Estimates for ideal, clean interfaces

1. Fm-3m Na2O(111) on I-42d CuInSe2(101): ML-estimated r2SCAN+rVV10 work per unit area to separate the interface into two free surfaces 0.39 J/m2
2. cubic V₃Sb(110) with a tetragonal Mo₅Si₃(110) overlayer: ML-estimated r2SCAN+rVV10 work per unit area to separate the interface into two free surfaces 5.39 J/m2
3. tetragonal CdAs₂(110) with a hexagonal Tc(0001) overlayer: ML-estimated r2SCAN+rVV10 (remark: this method failed a lab check: work of separation) work per unit area to separate the interface into two free surfaces 2.53 J/m2
4. orthorhombic InS(010) with a 4H-CdBr₂(0001) [4H polytype] overlayer: ML-estimated r2SCAN+rVV10 work per unit area to separate the interface into two free surfaces 0.18 J/m2
5. P-3m1 Ag2F(01-11) on P-3m1 ZrS2(0001): ML-estimated r2SCAN+rVV10 (remark: this method failed a lab check: work of separation) work per unit area to separate the interface into two free surfaces 0.78 J/m2
6. Pm-3m ZrRu(111) on Pm-3m PrHg(110): ML-estimated r2SCAN+rVV10 work per unit area to separate the interface into two free surfaces 3.19 J/m2
7. zircon-type ZrSiO₄(110) with a B₂₇-TiB(001) overlayer: ML-estimated r2SCAN+rVV10 (remark: this method failed a lab check: work of separation) work per unit area to separate the interface into two free surfaces 1.82 J/m2
8. hexagonal Mg(0001) with an AlB2-type ThNi₂(0001) overlayer: ML-estimated r2SCAN+rVV10 work per unit area to separate the interface into two free surfaces 2.88 J/m2